Surrogate-model predictions

According to estimated HSE06, a H_i interstitial next to a Mo interstitial in 2H-MoS2 in P63/mmc has a binding energy at E_F = the valence band's top of -0.04 eV.
According to ML-predicted HSE06, the 1NN complex of the Sc_Zr substitutional defect with the Fe-on-Hf substitution in HfZrO4 in Pc (an ordered alloy) has an energy released by the reaction Fe_Hf(+1) + Sc_Zr(0) → Fe_Hf–Sc_Zr(+1) of 0.34 eV.
According to ML-estimated HSE06, As substituting for O paired with Re replacing a Ti atom in rutile TiO2 has a binding energy of the neutral pair of 1.59 eV.
According to ML-estimated HSE06, the 1NN complex of substitutional Si on the N site with Nb on the Al sublattice in wurtzite AlN in P63mc has a Fermi-level-dependent binding energy at the conduction band's bottom of 0.54 eV.
At the ML-predicted HSE06 level, the C_B-Ni_i pair in hexagonal BN shows a fixed-charge binding energy (q = +1) of 0.56 eV.
At the ML-estimated HSE06 level, Sc at an Y site next to a N_i interstitial in cubic Y2O3 in Ia-3 shows a binding energy at E_F = mid-gap of 0.34 eV.
According to ML-predicted HSE06, a complex of a Na atom occupying a Ca site and a K interstitial in fluorite CaF2 has a binding energy of the pair in charge state +1 of 0.47 eV.
According to ML-predicted HSE06, a Si_Al substitution next to a Cu interstitial in α-Al2O3 has a reaction energy gain for Si_Al(+1) + Cu_i(+1) → Si_Al–Cu_i(+2) of -0.18 eV.